A fitted model's guesses for materials that may not exist (not calculations).

ML-r2SCAN+rVV10 run on Nd3CuSiS7 (P6_3, #173) finished: effective mass (holes) = 1.59 m_0